ML estimates for known or invented materials (not first-principles results)

Within ML-r²SCAN, the (331) surface of ThO2 [Fm-3m] (from the bulk band edges) is found to have an ionization energy of 5.52 eV.
Cs$_5$Tm$_5$Po$_4$S$_6$ [P2$_1$] (300 K) was studied in ML-r²SCAN+rVV10, where its lattice thermal conductivity κ$_{pure}$ of isotopically pure material equals 0.76 W/(m K).
Within ML-r²SCAN, the (111) surface plane of Ca$_7$CdF$_{16}$ (calcium cadmium fluoride) [Fm$\bar{3}$m] is found to have a specific surface energy of 0.48 J/m^2.
Within ML-r²SCAN+rVV10, Cs$_2$ThIBr$_5$ [I4mm] is found to have an electron effective mass of 7.6 m_0.
the Zn$_{0.375}$Cd$_{0.625}$S$_{0.0625}$Se$_{0.9375}$–AlAs$_{0.5}$Sb$_{0.5}$ heterointerface on In$_{0.8125}$Al$_{0.1875}$As(001) was studied in ML-HSE06 with spin–orbit coupling (remark: this method failed a lab check), where its valence-band offset (Zn$_{0.375}$Cd$_{0.625}$S$_{0.0625}$Se$_{0.9375}$ minus AlAs$_{0.5}$Sb$_{0.5}$) equals -0.91 eV.
Within ML-r²SCAN, intermetallic LiScRhBi [F$\bar{4}$3m] (300 K) is found to have a lattice thermal conductivity κ$_{pure}$ of isotopically pure material of 5.4 W/(m K).
Within ML-r²SCAN and PBEsol+U, SbNbO$_4$ [Cmcm] is found to have a total (electronic + ionic) dielectric constant of 52.8.
Within ML-r²SCAN, K2Zr3N4Te [P4/nmm] is found to have a formation energy of -1.51 eV per atom.
Mo3Os on AlN(000-1) was studied in ML-r²SCAN with HSE06 band edges (remark: this method failed a lab check), where its Schottky barrier height for electrons equals 2.43 eV.
Within ML-r²SCAN, Cs2KLuF6 [C2/c] is found to have an electron effective mass of 0.49 m_0.
NiRuZnGa [P-4] was studied in ML-r²SCAN, where its ω$_p$ equals 4.76 eV.
Within ML-r²SCAN+U and HSE06, Ca$_2$Mn$_2$Si$_4$O$_{11}$(OH)$_4$·2H$_2$O [C2] is found to have a total (electronic + ionic) dielectric constant of 7.3.